According to ML-r2SCAN+rVV10, non-crystalline Hf0.65Ti0.22La0.13O1.94 (remark: a learned potential made the glass) has a Young's modulus of 131 GPa.
At the ML-r2SCAN+rVV10 level, amorphous Fe93Mg7 oxynitride with 25% N (remark: a learned potential made the glass) shows a Young's modulus of 112 GPa.
According to ML-r²SCAN, the (211) face of Ga2Ti2O5S2 (No. 139) has an ionization energy of 6.31 eV.
According to ML-r2SCAN+rVV10, Rb3In3Cu2Te9 (No. 102) has a hole mass of 1.12 m_e.
At the ML-r²SCAN level, MnPd3Zn4 (No. 157) shows a formation energy of -0.44 eV per atom.
At the ML-HSE06 level, Ca2ZnFeSi4O12 (No. 5) shows an electronic permittivity of 2.97.
According to ML-HSE06, ZnPdGa2Te5 (No. 156) has a predicted band gap of 0.00 eV.
At the ML-r²SCAN level, La5Ti4RuO18 (No. 146) shows an electronic permittivity of 6.20.
At the ML-r²SCAN level, the (01-1) face of Sr4As4Pb3O17 (No. 2) shows a surface energy of 0.50 J/m².
At the ML-r2SCAN+rVV10 level, K2HgSb4S8 (No. 214) shows a hole mass of 2.13 m_e.
According to ML-HSE06, lanthanum tungsten nitride (LaWN3) (No. 38) has a predicted band gap of 1.21 eV.
According to ML-r²SCAN, Y2Sc4S9 (No. 165) has an electronic permittivity of 6.85.
At the ML-r2SCAN+rVV10 level, amorphous Zr49Y24Al17Mg10 oxide (remark: a learned potential made the glass) shows a Young's modulus of 133 GPa.
According to ML-r2SCAN+U, SrZnV(PO4)2 (No. 2) has a bulk modulus of 85 GPa.
At the ML-r²SCAN level, Al2GeS (Pna21) shows an electron effective mass of 0.46 electron masses.
According to ML-r2SCAN, from the Fermi surface, RbHf2Zr4As4Te4 (No. 10) has a mean plasma frequency of 3.03 eV.